Values estimated by a neural network for known or invented materials

| crystal | space group | method | B0 [GPa] |
|---|---|---|---|
| Sc4NbZn5 | P4/mmm, no. 123 | ML-r²SCAN | 93 |